Rough figures, taken from calculations and perturbed at random.

Modelling a complex of a Be-for-Si substitution and a vanadium-for-Si substitution in 4H-SiC with approximate HSE06, one finds that the complex binding energy (isolated defects minus complex) for neutral defects is 1.91 eV.
Approximate HSE06 | N(O)-N(O) in monoclinic HfO2 (P2_1/c) | (3+/2+) thermodynamic transition level above the valence band edge | about 1.8 eV
Next is Ca on Al's site next to Cl on O's site in alpha-Al2O3 (R-3c), where approximate HSE06 puts the complex binding energy (isolated defects minus complex) for (Ca(Al)–Cl(O))• formed from Ca(Al)× + Cl(O)• at about 0.77 eV.
Q: What is the approximate r2SCAN+rVV10 with HSE06 band edges VBO (Ta2O5 − BaO) for the Ta2O5 (110) [C2/c]/BaO (100) [Fm-3m] heterojunction? A: -0.7 eV.
In the case of Sb for Si in plane 3 (site 1, with 4 Si as neighbours) at a contact of amorphous Ni0.50Si0.50 on Si, sample 3, the electron barrier height shift from approximate HSE06 (VASP, unrelaxed) is -1.1 eV.
The approximate HSE06 (Ansatz, unrelaxed) value of the electron barrier height shift for In substituting for Si in plane 4 (site 1, 4 Si neighbors) at the a-Ti0.50Si0.50/Si interface, sample 11 is 0.54 eV.
For Va(W)-H(i) in 2H-WSe2 (P6_3/mmc), approximate HSE06 gives the (−/2−) thermodynamic transition level above the valence band edge as 0.90 eV.
The approximate r2SCAN+rVV10 number for the interfacial work of separation of the Nb5Si3 (110) [I4/mcm]/FeSi2 (201) [Cmce] interface (remark: this method failed a lab check: work of separation) is about 4.69 J/m².
Property: free energy of grain boundary segregation; system: Cr in the Ti matrix (T = 450 K); approximate r2SCAN value: -0.1 eV.
If approximate r2SCAN with HSE06 band edges is used for Al on ZnTe(001) (remark: this method failed a lab check: a barrier's change between two contacts on one III–V crystal; this method failed a lab check: a barrier's change between two nitrides or other such compounds on Si or Ge), the resulting electron barrier height is 0.87 eV.
The (2+/+) thermodynamic transition level above the valence band edge for Ti(Hf)-Va(Hf) in HfSiO4 (I4_1/amd) (remark: the host may rearrange around Ti_Hf–v_Hf(+2); the host may rearrange around Ti_Hf–v_Hf(+1)), according to approximate r2SCAN, is about -0.3 eV.
Entry for C(O)-Cu(i) in baddeleyite-type HfO2 (remark: C_O–Cu_i(+7) may not be converged; the host may rearrange around C_O(+6); C_O(+6) may not be converged; a level of C_O–Cu_i may be missing): approximate PBE0 complex binding energy (isolated defects minus complex) for (C(O)–Cu(i))••••••• formed from C(O)•••••• + Cu(i)• = about -0.45 eV.
Result for the Al-on-Ge defect in atomic layer 5 (site 3, next to 1 Ge and 3 Si atoms) of the Si0.5Ge0.5/amorphous Ti0.50(Si,Ge)0.50 junction, sample 4, approximate r2SCAN (VASP, relaxed) level, E_seg (bulk → site): about -0.5 eV.
Our approximate r2SCAN estimate of the (0/3−) thermodynamic transition level above the valence band edge for Al(Ti)-Mg(Ti) in rutile TiO2 (remark: sensitive to the host's soft mode) is about -0.5 eV.
The approximate HSE06 migration barrier for 3D diffusion for migration of the Ca interstitial in SiC (F-43m, 3C, doubly positive) is about 1.03 eV.
The approximate r2SCAN (Ansatz, on VASP's structure) value of the electron barrier height shift for As_Si in the film at the a-Ti0.50Si0.50/Si interface (sample 1, site 1, neighbors: 4 Ti, 1 Si) is 0.1 eV.
